Source of all values: a machine-learned model estimating the named method's output, not calculations or measurements. Some random noise has been added.

Note that the ML-HSE binding energy of the complex for neutral defects (energy released on pairing) for Si on O's site next to interstitial Zr in wurtzite ZnO (P63mc) is 2.76 eV.
According to ML-HSE, the binding energy (positive if they attract) (between neutral defects) for the Ni_Ga-Zr_Ga complex in GaN equals about 1.1 eV.
This section concerns interstitial Sc next to interstitial W in HfSiO4 (I41/amd), whose complex binding energy for neutral defects (energy cost of separating the pair) in ML-HSE is about 0.4 eV.
Here the binding energy (positive if they attract) (between neutral defects) for a cadmium–silver defect pair (Cd<sub>Si</sub>–Ag<sub>i</sub>) in beta-Si<sub>3</sub>N<sub>4</sub> is given by ML-HSE as 4.7 eV.
Within the ML-HSE approximation, the binding energy (positive if they attract) (between neutral defects) for interstitial Ag next to interstitial Mo in ceria (CeO2) (Fm-3m) takes the value about 0.6 eV.
Here the binding energy (positive if they attract) (between neutral defects) for a vacancy of Al next to vanadium on La's site in rhombohedral LaAlO3 (R-3c) is given by ML-HSE as 5.16 eV.
Method: ML-HSE; property: pair binding energy for neutral pair from neutral constituents (positive means attraction); structure: a complex of the vanadium interstitial and Nb at the Hf position in monoclinic hafnia; value: 1.50 eV.
In the ML-HSE description of the Hf-vacancy pair (Hfᵢ–V_S) in 2H-moly disulfide (P6₃/mmc, hexagonal), the pair binding energy (isolated defects minus complex) for neutral defects is about 1.99 eV.
Applied to the Ni–H complex (Ni$_{\mathrm{i}}$–H$_{\mathrm{Te}}$) in ZnTe (F$\bar{4}$3m), ML-HSE gives the binding energy (positive if they attract) (between neutral defects) as 2.02 eV.
Density functional theory with ML-HSE puts the binding energy of the complex (positive means attraction) for neutral pair from neutral constituents for a Li_i-Cr_i pair in zinc monoxide (ZnO) at about 0.6 eV.
If ML-HSE is used for interstitial Mo next to interstitial Pd in alpha-SnO (P4/nmm), the resulting binding energy (positive if they attract) (between neutral defects) is 1.0 eV.
For Cd on the N site next to Mg on the Si site in Si<sub>2</sub>N<sub>2</sub>O (Cmc2<sub>1</sub>, no. 36), the binding energy of the complex for neutral defects (positive = bound) expected from ML-HSE is 4.2 eV.
For the complex formed by a Mn-on-Zr substitution and a vanadium interstitial defect in monoclinic zirconium(IV) oxide (P2₁/c), the ML-HSE binding energy (positive if they attract) (between neutral defects) is 6.12 eV.
The ML-HSE value of the binding energy (isolated defects minus complex) for neutral defects for substitutional gold on the germanium site next to substitutional silicon on the oxygen site in rutile germanium(IV) oxide is 3.5 eV.
The ML-HSE prediction for the pair dissociation energy (energy needed to split the neutral pair into isolated neutral defects) of a complex of an extra Au atom on the monolayer and Te at a site normally held by Se at nearest-neighbour separation in monolayer WSe2 is 0.5 eV.
The ML-HSE prediction for the binding energy (positive if they attract) (between neutral defects) of F on O's site next to Ru on Ti's site in rutile TiO2 (P42/mnm) is 2.9 eV.
The entry for a Cl-on-O substitution complexed with the vanadium interstitial in θ-alumina records the ML-HSE binding energy (positive means attraction) for neutral defects as -0.89 eV.
The short answer is that the ML-HSE pairing energy for neutral defects (energy cost of separating the pair) for a nearest-neighbor Si$_\text{In}$–Na$_\text{In}$ pair in ZB indium monophosphide is 1.7 eV.
